Surrogate-model predictions

Crystal	Functional	Remark	Work of separation [J/m²]
Fm-3m SrF2(111) on P21/m HfS3(001)	ML-r2SCAN+rVV10	-	0.29
CuAu(101) on Y2Si2O7(110) (thortveitite structure)	ML-r2SCAN+rVV10	this method failed a lab check: a work of adhesion's change between two substrates	0.89
tetragonal Fe2B (001) on top of hexagonal AuSn (0001)	ML-r2SCAN+rVV10	-	2.75
cubic Rb2S (111) on top of tetragonal Sr2ZnN2 (001)	ML-r2SCAN+rVV10	-	0.25
D88 Ti5Si3 (0001) on top of cubic Ir (111)	ML-r2SCAN+rVV10	-	5.21
P-3m1 PdTe2(0001) on P63/mmc WSe2(0001)	ML-r2SCAN+rVV10	this method failed a lab check: work of separation	0.33
hexagonal SrCuAs (0001) on top of cubic GeTe (111)	ML-r2SCAN+rVV10	-	1.52
I4/mmm Pa(110) on I4/mcm Cr5B3(101)	ML-r2SCAN+rVV10	-	5.31
cubic ScPt3 (100) on top of α-Al (110)	ML-r2SCAN+rVV10	-	4.34
P-3m1 Mg3Sb2(0001) on P-3m1 MgI2(01-11)	ML-r2SCAN+rVV10	-	0.44
C2/m TaSb2(20-1) on Pnnm CaCl2(100)	ML-r2SCAN+rVV10	this method failed a lab check: work of separation	0.2
Ti (0001)/NbB (010) interface	ML-r2SCAN+rVV10	this method has passed no lab check, and failed one on pairs that react	4.64